Compound  Space group  Method  Bulk modulus B [GPa]
La3NbIrO  P21/m  ML-r²SCAN+rVV10  70